Values estimated by a neural network

When Sb substituting for Ge in alpha-germanium nitride is calculated with ML-r²SCAN with HSE06 band edges (remark: further charges may be stable), the (0/1-) thermodynamic transition level above the valence band edge is 3.0 eV.
We ran ML-r²SCAN+rVV10 on amorphous K-Si-B-Li-O (cation ratio K:Si:B:Li = 55:29:12:4) (remark: a learned potential made the glass) and found that its mass density ρ_m is 2.5 g/cc.